Learned estimates of DFT results for real and hypothetical materials (not calculations).

crystal  symmetry  case  functional  result
YPt8  I4/mmm  (110) surface  ML-r2SCAN meta-GGA  work function 5.20 eV
Sr2NaIO6  Cm, no. 8  at 300 K  ML-r2SCAN meta-GGA  isotopically pure lattice thermal conductivity 1.89 W/(m K)
Pr3PaV4  P2/c  neutral V vacancy, V-rich  ML-r²SCAN+rVV10  formation energy 1.20 eV
UBa2K2S6  C2/m, no. 12  -  ML-HSE06 hybrid DFT  predicted band gap 2.36 eV
Zn2Ge2AsP3  C2  -  ML-HSE06 hybrid DFT  predicted band gap 1.78 eV
AgSeO3  P21/m, no. 11  -  ML-r²SCAN+rVV10  plasma frequency 1.79 eV
Sc2Cr2O7  C2/m  (20-1) surface  ML-r²SCAN+U  ionization potential 6.03 eV
Ir5CuGa8Y2La3  P4mm, no. 99  -  ML-r2SCAN meta-GGA  bulk modulus 108 GPa